Machine-learning estimates for known or invented materials

monoclinic RbNp2F8 [C2/m, #12] was studied in ML-DFT (r2SCAN), where its plasma frequency ωp equals 0.4 eV.

Within ML-r²SCAN+rVV10, trigonal LaYMn2Te8 [P-3, #147] is found to have a plasma frequency ωp of 1.9 eV.

tetragonal Y5Co2Sn [I4/mcm, #140] was studied in ML-DFT (r2SCAN), where its plasma frequency ωp equals 1.7 eV.

tetragonal AuMn2Ga4 [I4/mmm, #139] was studied in ML-DFT (r2SCAN), where its plasma frequency ωp equals 4.5 eV.

Within ML-r²SCAN, from the Fermi surface, Ba6O5 [I41/acd] is found to have an average plasma frequency of 2.3 eV.

triclinic HfCo6CuNi4 [P1, #1] was studied in ML-DFT (r2SCAN), where its plasma frequency ωp equals 3.6 eV.

Within ML-DFT (r2SCAN), tetragonal Hf2CrNi9 [P4/mmm, #123] is found to have a plasma frequency ωp of 2.5 eV.

monoclinic Ca3Ni2Ge4 [C2/m, #12] was studied in ML-DFT (r2SCAN), where its plasma frequency ωp equals 3.4 eV.

orthorhombic Pd3Bi2As [Cmc21, #36] was studied in ML-DFT (r2SCAN), where its plasma frequency ωp equals 3.4 eV.

Within ML-DFT (r2SCAN), monoclinic Ag4ZnF7 [C2/m, #12] is found to have a plasma frequency ωp of 1.1 eV.

monoclinic Sr3Zn16Cu6Ir3 [Pm, #6] was studied in ML-r²SCAN, from the Fermi surface, where its average plasma frequency equals 3.5 eV.

Within ML-DFT (r2SCAN), orthorhombic Ba5CrIn6 [Immm, #71] is found to have a plasma frequency ωp of 2.6 eV.

cubic ZrMoCr4 [F-43m, #216] was studied in ML-DFT (r2SCAN), where its plasma frequency ωp equals 3.7 eV.

Within ML-DFT (r2SCAN), hexagonal Sc4Sb7Te2IrRu [P-62m, #189] is found to have a plasma frequency ωp of 3.1 eV.

Within ML-DFT (r2SCAN), tetragonal SrCaCuSi2 [I-4m2, #119] is found to have a plasma frequency ωp of 3.6 eV.

Nb7TaSe8 [C2/m] was studied in ML-DFT (r2SCAN), where its plasma frequency ωp equals 2.0 eV.